Surrogate-model predictions

Interstitially diffusing Cu in the -1 charge state in Si2N2O (orthorhombic) was studied in estimated HSE06, where its migration enthalpy equals 0.41 eV.